Estimates from a network trained on simulations for real and hypothetical materials (not calculations):

Calculations on Pd_i migration in cubic iron palladium (Pm-3m) (path: the easiest) with ML-r²SCAN on a learned potential's paths yield an activation barrier for hopping of 0.13 eV.
Calculations on Ni_i migration in hexagonal WNi5Al9HfLa2 (P-6m2) (path: the easiest) with ML-r²SCAN on a learned potential's paths yield an activation barrier for hopping of 1.07 eV.
Calculations on vacancy-mediated Se self-diffusion in hexagonal Y4Ca6Na5Se5 (P63mc) (path: the easiest) with ML-r²SCAN on a learned potential's paths yield an activation barrier for hopping of 1.88 eV.
With ML-r²SCAN on a learned potential's paths, we obtain for Ga migration by the vacancy mechanism in Zr2Ga3C4 (P63/mmc) (path: the easiest) an activation barrier for hopping of 1.11 eV.
Calculations on Ge_i migration in hexagonal ZnFe6Ge (P-6m2) (path: the easiest) with ML-r²SCAN on a learned potential's paths yield an activation barrier for hopping of 0.64 eV.
Calculations on vacancy-mediated Te self-diffusion in trigonal Ga2TaNa3Te5 (P321) (ion charge: -2, path: the easiest) with ML-r²SCAN+rVV10 on a learned potential's paths yield an activation barrier for hopping of 0.95 eV.
With ML-r²SCAN+rVV10 on a learned potential's paths, we obtain for S migration by the vacancy mechanism in P2S3 (R-3m) (charge: -2, path: the easiest) an activation barrier for hopping of 0.66 eV.
With ML-HSE06 on a learned potential's paths, we obtain for Li migration by the vacancy mechanism in LiSSi2O6 (C2/c) (charge: 1, path: the easiest) an activation barrier for hopping of 1.10 eV.
Calculations on vacancy-mediated Er self-diffusion in cubic CrErF6 (Fm-3m) (ion charge: 2, path: the easiest) with ML-r²SCAN on a learned potential's paths yield an activation barrier for hopping of 3.04 eV.
Calculations on vacancy-mediated O self-diffusion in orthorhombic Y2NiO4 (Imma) (ion charge: -2, path: the easiest) with ML-r²SCAN+U on a learned potential's paths yield an activation barrier for hopping of 0.73 eV.
With ML-HSE06 on a learned potential's paths, we obtain for Mg_i migration in rhombohedral magnesium chloride (R-3m) (ion charge: 2, path: the easiest) an activation barrier for hopping of 0.92 eV.
Calculations on Co_i migration in orthorhombic Co5Fe3Sm4Si9 (Pnma) (path: the easiest) with ML-r²SCAN on a learned potential's paths yield an activation barrier for hopping of 1.28 eV.